## cubic CsTaCuMo in Fm-3m, cubic
ML-r²SCAN results
transverse sound speed: 1.68 km/s

## rhombohedral TbIrSe3 in R3m, rhombohedral, v_Se^{0} defect
ML-r²SCAN+D4 results
remark: 4f moments left out
change of the net moment by a vacancy: 0.003 μB

## tetragonal Ta2VSc in P4/mmm, tetragonal
ML-r²SCAN results
interband ε2 (3 eV): 15.7

## HfZrSe2S2Br2 in P21/m
ML-r²SCAN+rVV10 results
gap slope with pressure: -68 meV/GPa